Estimates from a network trained on simulations (not calculations).

compound & symmetry & theory & ideal PCE at 0.5 μm absorber thickness (direct transitions only) [%] \\
\hline
monoclinic C$_{6}$Ga$_{10}$Cl$_{2}$N$_{4}$ & P2$_{1}$/c & ML-r²SCAN+rVV10 shifted to the HSE06 gap & 17.2 \\
triclinic Sr$_{2}$SbO$_{2}$F$_{5}$ & P$\bar{1}$ & ML-r²SCAN shifted to the HSE06 gap & 0.0 \\
triclinic MgAlGaTe$_{3}$S & P1 & ML-r²SCAN+rVV10 shifted to the HSE06 gap & 6.6 \\
Sr4Cu(SeO4)2(OH)6 & P212121 & ML-r²SCAN shifted to the HSE06 gap & 0.0 \\
cubic Sc$_{2}$V$_{2}$O$_{7}$ & Fd$\bar{3}$m & ML-r²SCAN+U shifted to the HSE06 gap & 7.3 \\
monoclinic Al$_{2}$SrOCl$_{6}$ & P2$_{1}$/c & ML-r²SCAN+rVV10 shifted to the HSE06 gap & 0.0 \\
orthorhombic Gd$_{3}$TaO$_{4}$Cl$_{4}$ & Amm2 & ML-r²SCAN+rVV10 shifted to the HSE06 gap & 10.7 \\
triclinic Cs$_{3}$Sn$_{3}$PN$_{2}$ & P$\bar{1}$ & ML-r²SCAN+rVV10 shifted to the HSE06 gap & 24.1 \\
Ba3CrO6 & P21/c & ML-r²SCAN shifted to the HSE06 gap with spin–orbit coupling & 23.2 \\
hexagonal potassium copper trichloride & P6$_{1}$22 & ML-r²SCAN+rVV10 shifted to the HSE06 gap & 5.2 \\
tetragonal zinc rhodium oxide & I4$_{1}$/amd & ML-r²SCAN shifted to the HSE06 gap & 4.5 \\
triclinic Ag$_{5}$V$_{2}$O$_{8}$ & P1 & ML-r²SCAN shifted to the HSE06 gap & 26.9 \\
tetragonal ZnY$_{2}$S$_{4}$ & I4$_{1}$/a & ML-r²SCAN shifted to the HSE06 gap & 4.2 \\
triclinic C$_{24}$Na$_{32}$Cl$_{2}$P$_{8}$Ir$_{2}$Pt & P$\bar{1}$ & ML-r²SCAN+rVV10 shifted to the HSE06 gap & 25.1 \\
hexagonal NdCd$_{3}$P$_{3}$ & P6$_{3}$/mmc & ML-r²SCAN+rVV10 shifted to the HSE06 gap & 19.0 \\
trigonal KPbIO$_{6}$ & P312 & ML-r²SCAN shifted to the HSE06 gap & 0.8 \\
HoPSe4 & P-1 & ML-r²SCAN+rVV10 shifted to the HSE06 gap & 13.6 \\
monoclinic GdY$_{2}$N$_{3}$ & Cc & ML-r²SCAN shifted to the HSE06 gap & 26.6 \\
orthorhombic Mg$_{2}$SnO$_{5}$ & P2$_{1}$2$_{1}$2 & ML-r²SCAN+rVV10 shifted to the HSE06 gap & 0.0 \\
trigonal CsYNb$_{6}$Cl$_{18}$ & P$\bar{3}$1c & ML-r²SCAN shifted to the HSE06 gap & 21.5 \\
Li4RhSbO6 & C2 & ML-r²SCAN shifted to the HSE06 gap & 0.0 \\
triclinic KCu2ReS8 (potassium copper rhenium sulfide) & P-1 & ML-r²SCAN+rVV10 shifted to the HSE06 gap & 22.1 \\
orthorhombic barium zinc fluoride & Cmc2$_{1}$ & ML-r²SCAN+U shifted to the HSE06 gap & 0.0 \\
C42H24P4 & P-1 & ML-r²SCAN+rVV10 shifted to the HSE06 gap & 1.7 \\